Calculated results with some random noise added

With approximate HSE06, we obtain for a vacancy of Se next to interstitial H in 2H-WSe2 (space group P63/mmc) a binding energy for v_Se(-1) + H_i(0) → v_Se–H_i(-1) of 1.43 eV.
Calculations on the Ca_Ga-H_i complex in beta-Ga2O3 (space group C2/m) with approximate HSE06 yield a pair binding energy at total charge +1 of 0.16 eV.
With approximate HSE06, we obtain for a nearest-neighbor pair of Zn in place of one In atom and N on the P site in zinc-blende InP a charge-neutral pair binding energy of -0.31 eV.
With approximate HSE06, we obtain for O on the C sublattice adjacent to the V_C defect in 3C-SiC a pair binding energy at total charge +2 of 1.08 eV.
Calculations on a nearest-neighbor pair of substitutional sulfur on the nitrogen sublattice and a Li_Ga substitution in wurtzite GaN with approximate HSE06 yield a binding energy for all-neutral constituents of 4.18 eV.
Calculations on the Mg_B-V_N pair in h-BN (space group P63/mmc) with approximate HSE06 yield a Fermi-level-dependent binding energy at the conduction band's bottom of 2.77 eV.
Calculations on La substituting for Hf paired with the O vacancy in zircon-type HfSiO4 with approximate HSE06 yield a binding energy of the neutral pair of 3.29 eV.
Calculations on one Zr atom in place of a host La atom immediately neighbouring the N-on-O substitution in A-La2O3 with approximate HSE06 (remark: the host may rearrange around N_O–Zr_La(+6); N_O–Zr_La(+6) may not be converged; the host may rearrange around N_O(+5); N_O(+5) may not be converged) yield a binding energy (positive if they attract) (N_O(+5) + Zr_La(+1) → N_O–Zr_La(+6)) of 0.5 eV.
With approximate HSE06, we obtain for Al replacing a Zn atom next to a S_O substitution in wurtzite ZnO (space group P63mc) a binding energy (positive if they attract) (between neutral defects) of -0.44 eV.
Calculations on an empty O lattice site in the first coordination shell of a single Li atom replacing Be in wurtzite BeO (space group P63mc) with approximate HSE06 yield a charge-neutral pair binding energy of 4.65 eV.
Calculations on the Al_Ti-Y_Ti complex in anatase TiO2 with approximate HSE06 (remark: the host may rearrange around Y_Ti(+1)) yield a complex binding energy for total charge 0 of 0.83 eV.
Calculations on the nearest-neighbour configuration of one Sc atom in place of a host Mg atom and a single Ga atom replacing Mg in B1 MgO with approximate HSE06 yield a neutral binding energy of 1.54 eV.